Estimated by a model fitted to DFT

ferroelectric orthorhombic HfO2, copper interstitial beside titanium at a hafnium site / estimated HSE06 / binding energy for E_F pinned at the host's own trapped hole's level: 0.32 eV